Rough figures, taken from calculations and perturbed at random.

We report the approximate HSE06 hybrid DFT 3D migration barrier for diffusion of aluminum-site iron via aluminum vacancies in corundum aluminum oxide (triply negative, unpaired electrons: 5) (remark: 1 of the search's elastic bands or relaxations gave no result, which could hide a lower path) as about 2.6 eV.
For gallium interstitial migration in zinc-blende boron arsenide (singly positive) (remark: r2SCAN's barrier changed by -0.38 eV from the smaller supercell to the larger, so it may not be converged in the cell's size; In r2SCAN a form with the displaced host atom further from the guest, or the host further rearranged, lies up to 0.8 eV below the lowest compact form; The lowest form's or the saddle's largest moves, in the smaller cell and then in HSE06, add up to over 0.8 Å, so HSE06's value is less sure), the 3D migration barrier at the approximate r2SCAN meta-GGA level of theory is 1.2 eV.
In approximate HSE06 hybrid DFT, the 3D migration barrier associated with titanium interstitial migration in diamond-cubic silicon (singly positive, unpaired electrons: 3) is about 2.04 eV.
For diffusion of titanium-site silver via titanium vacancies in hcp titanium, the approximate r2SCAN meta-GGA migration barrier in the (0 0 1) plane is about 0.68 eV.
Question: For boron interstitial migration in bcc tungsten, what is the 3D migration barrier in approximate r2SCAN meta-GGA? Answer: 2.1 eV.
Method: approximate r2SCAN meta-GGA; property: 3D migration barrier; structure: phosphorus interstitial migration in tetragonal STO (net charge +5); value: 2.24 eV.
The entry for lithium interstitial migration in bulk 2H-tungsten disulphide (singly positive) records the approximate r2SCAN meta-GGA migration barrier in the (0 0 1) plane as about 0.6 eV.
Within approximate r2SCAN meta-GGA, the 3D migration barrier for diffusion of iridium-site copper via iridium vacancies in fcc iridium comes to 2.04 eV.
With approximate r2SCAN meta-GGA, the migration barrier in the (0 0 1) plane for tungsten interstitial migration in rutile titania (net charge +6) is 1.02 eV.
As for silicon interstitial migration in tetragonal stannous oxide (doubly positive) (remark: r2SCAN's barrier changed by +0.76 eV from the smaller supercell to the larger, so it may not be converged in the cell's size; The r2SCAN search in 216 sites also met a path whose top is at only about 1.3 eV), the migration barrier in the (0 0 1) plane with approximate HSE06 hybrid DFT comes out at 1.81 eV.
The 3D migration barrier for diffusion of oxygen-site fluorine via oxygen vacancies in rock-salt magnesia (triply positive) (remark: The guest and the vacancy have formal charges of one sign, so they may repel, and be kept together only by the definition), according to approximate r2SCAN meta-GGA, is 1.39 eV.
Note that the approximate HSE06 hybrid DFT migration energy barrier along the [0 1 0] direction for C migration by the vacancy mechanism in HfO2 (P21/c, monoclinic, on O's site, paired with a vacancy of O, charge 0) is 2.19 eV.
The approximate r2SCAN meta-GGA number for the 3D migration barrier of Pd migration by the interstitial mechanism in Al2O3 (R-3c, corundum, charge +2, unpaired electrons: 2) (remark: If the spin changes on the way, to 0 unpaired electrons, the barrier in r2SCAN could be as low as 2.42 eV; If the spin changes on the way, to 0 unpaired electrons, the barrier in HSE06 could be as low as 2.41 eV) is about 3.10 eV.
Approximate HSE06 hybrid DFT | vanadium interstitial migration in 4H-silicon carbide (doubly positive, unpaired electrons: 3) | migration barrier in the (0 0 1) plane | about 3.6 eV
Applied to Ni migration by the interstitial mechanism in La2O3 (P-3m1, hexagonal, charge 0), approximate HSE06 hybrid DFT gives the migration barrier in the (0 0 1) plane as 0.9 eV.
The approximate r2SCAN meta-GGA value of the 3D migration barrier for diffusion of oxygen-site fluorine via oxygen vacancies in α-quartz germania (singly positive) is about 3.1 eV.
